monoclinic LaS₃Tl [P2₁/c], 300 K by ML-r2SCAN → κL (isotopically pure) 0.65 W/(m·K)